Within ML-r²SCAN, the monoclinic Ge2AlS3(001) surface (space group C2/m) is found to have an ionization energy of 5.26 eV.
Within ML-r2SCAN+rVV10, the rhombohedral K8H3Cl4F(0001) surface (space group R-3m) is found to have an ionization energy of 4.91 eV.
Within ML-r2SCAN+U, the triclinic MoCeKS4O16(1-10) surface (space group P-1) is found to have an ionization energy of 6.04 eV.
Within ML-r2SCAN+U+rVV10, the tetragonal MnBa2Si2O7(201) surface (space group P-42_1m) is found to have an ionization energy of 4.27 eV.
Within ML-r²SCAN, the trigonal ordered NaSe0.75S0.25(0001) surface (space group P3m1) is found to have an ionization energy of 3.46 eV.
Within ML-r²SCAN, the monoclinic TaAlSrO5(110) surface (space group C2/c) is found to have an ionization energy of 6.20 eV.
the orthorhombic HgSiSe3(001) surface (space group Pnma) was studied in ML-r²SCAN, where its ionization energy equals 5.81 eV.
The (011) surface of RbLi2BO3 (space group Pnma) was studied in ML-r2SCAN+rVV10, where its ionization energy equals 3.77 eV.
Within ML-r²SCAN, the triclinic ScTeS(010) surface (space group P-1) is found to have an ionization energy of 5.24 eV.
Within ML-r2SCAN+rVV10, the monoclinic As2SeO2(100) surface (space group P2_1/c) is found to have an ionization energy of 5.71 eV.
Within ML-r²SCAN, the (101) surface of Sr2MnGeO6 (space group P4/mmm) is found to have an ionization energy of 5.12 eV.
the rhombohedral SnHo2I2(0001) surface (space group R-3m) was studied in ML-r2SCAN+rVV10 (remark: 4f levels left out), where its ionization energy equals 4.21 eV.